Properties predicted by machine learning for materials that may not exist (not calculations):

Q: What does ML-GW (G0W0@r²SCAN) give for BaSe2 (No. 15)?
A: The estimated band gap in the presence of spin-orbit coupling is 1.9 eV.

Task: estimate the ML-r2SCAN meta-GGA result for Ga6ScP3Se3S2 (No. 25).
Answer: (k_t²)_max 0.4 %

Q: What does ML-r²SCAN+rVV10 give for CaZrO3(100) covered by K2Te(110)?
A: The shortest nearest-neighbour distance across the interface is 2.6 Å.

Task: estimate the ML-r2SCAN meta-GGA result for In2CdS4 (No. 82).
Answer: maximum longitudinal piezoelectric strain coefficient 8 pC/N

Q: What does ML-r²SCAN and HSE06 give for Ni2Cu5TeO9 (No. 2)?
A: The normal-incidence reflectance below the band gap is 0.14.

Q: What does ML-r²SCAN shifted to the HSE06 gap give for IrAs3O9 (No. 9)?
A: The optical constant n at 589 nm is 2.0.

Q: What does ML-r2SCAN meta-GGA give for Sc3Pd4Al7 (C2/m)?
A: The imaginary part of the interband dielectric function at 5 eV is 8.0.

Task: estimate the ML-r²SCAN+rVV10 result for GaIrRa2P (No. 123).
Answer: imaginary part of the interband dielectric function at 5 eV 5.5

Q: What does ML-r²SCAN+rVV10 give for Sn2TlCl5 (No. 140)?
A: The estimated smallest direct gap is 3.2 eV.

Q: What does ML-r²SCAN+U give for NiCoMn6LiO15 (No. 143)?
A: The separation of the two highest valence bands in the VBM spin channel is 0.02 eV.

Q: What does ML-r2SCAN meta-GGA give for Sr4IrIn (C2/c)?
A: The imaginary part of the interband dielectric function at 1 eV is 29.

Task: estimate the ML-r²SCAN+rVV10 result for MgSe(100) covered by YbSi2(10-11).
Answer: interface dipole (ID) 0.3 eV

Q: What does ML-r2SCAN meta-GGA give for Cu8Cd2CaBa2Ge8 (No. 87)?
A: The lowest plasmon frequency is 13 eV.

Q: What does ML-DD-r²SCANH with spin-orbit coupling give for SbSe2 (No. 12)?
A: The lowest direct band-to-band transition energy minus band gap in DD-r2SCANH is 0.08 eV.

Task: estimate the ML-r2SCAN meta-GGA result for TaCu3S4 (No. 215).
Answer: specific isochoric heat capacity cv at T = 298 K 0.36 J/g·K

Q: What does ML-r2SCAN meta-GGA give for Ag3AcS3 (No. 148)?
A: The E_bind of the hole polaron is 51 meV.

Task: estimate the ML-r2SCAN meta-GGA result for FeScB4 (No. 65).
Answer: cohesion energy 6.2 eV per atom

Q: What does ML-r²SCAN+rVV10 give for CaS(100) covered by ErAs(100)?
A: The shortest nearest-neighbour distance across the interface is 2.9 Å.

Task: estimate the ML-r2SCAN meta-GGA result for Cu2AcCaO5 (No. 123).
Answer: log-log slope of magnetic moment versus volume 0.4

Q: What does ML-r²SCAN+rVV10 give for Ge5H9N2Ti8Tm (No. 20)?
A: The calculated density is 5.7 g/cm3.

Task: estimate the ML-r2SCAN meta-GGA result for Nb2Mo2Pd9Ru3 (Pmm2).
Answer: log-log slope of magnetic moment versus volume 6.1

Q: What does ML-r2SCAN meta-GGA give for AuFeZr2C (No. 123)?
A: The B is 163 GPa.

Q: What does ML-r²SCAN+rVV10 shifted to the HSE06 gap give for C28H20Cl6CuN4 (P-1)?
A: The ideal PCE at 0.5 μm absorber thickness (direct transitions only) is 2 %.

Q: What does ML-r2SCAN meta-GGA give for Si5H11N2O5P (No. 2)?
A: The Eg (r2SCAN, no SOC) is 4.8 eV.